A fitted model's guesses for possibly hypothetical materials (not calculations).

crystal	space group	system	functional	remark	result
rhombohedral Rb3AuS2 (rubidium gold sulfide)	No. 167	sulfur interstitial migration, ion charge: 2, path: the easiest	ML-HSE06 on a learned potential's paths	-	migration energy ΔE_m 0.67 eV
hexagonal KRbU3RuO12	No. 194	-	ML-r²SCAN	-	CBM effective mass 8.4 m0
monoclinic RbYMo2O8 (rubidium yttrium molybdenum oxide)	No. 13	-	ML-HSE06	-	optical permittivity ε_opt 3.32
amorphous Te0.54Al0.35Si0.11O1.82	-	-	ML-r²SCAN	a learned potential made the glass	static dielectric constant 11.9
Zn0.9375Cd0.0625S0.6875Te0.3125/InGaAs (In fraction 0.5) heterostructure, (001) orientation, at the in-plane lattice constant of GaAs	-	-	ML-HSE06 + spin-orbit coupling	this method failed a lab check	valence-band edge of Zn0.9375Cd0.0625S0.6875Te0.3125 above that of In0.5Ga0.5As -0.69 eV
HfZr2PdCu2Al3	Amm2	-	ML-r²SCAN	-	plasma energy ħω_p 2.64 eV
orthorhombic Hf-Ti-Rh compound Hf2TiRh3	No. 71	-	ML-r²SCAN	-	heat of formation -0.92 eV atom⁻¹
MnNi5Se	P4/mmm	-	ML-r²SCAN	-	heat of formation -0.12 eV atom⁻¹
Si0.46875Ge0.53125/Si0.5Ge0.5 on Ge(110)	-	-	ML-HSE06 + spin-orbit coupling	this method failed a lab check	valence-band edge of Si0.46875Ge0.53125 above that of Si0.5Ge0.5 0.03 eV
film of InS(010) (Pnnm) on BaSnO3(110) (Pm-3m)	-	-	ML-r2SCAN+rVV10 with HSE06 band edges	-	valence-band edge of InS above that of BaSnO3 2.17 eV
film of Mo5Si3(100) (I4/mcm) on BaSrTi2O6(100) (I4mm) [perovskite (110)]	-	-	ML-r2SCAN+rVV10 with HSE06 band edges	this method failed a lab check	electron Schottky barrier 0.11 eV
tetragonal CuMg2AlSe4 (copper magnesium aluminum selenide)	No. 121	point defect N_Se	ML-r2SCAN with HSE06 band edges	further charges may be stable	transition level ε(−1/0) measured from the VBM 0.86 eV